Surrogate-model predictions

{"compound": "Pm-3m FeNi3(111) grown on Pm-3m CsBr(100)", "method": "ML-estimated r²SCAN+rVV10", "remark": "this method failed a lab check: work of separation", "interfacial work of separation [J/m²]": 0.57}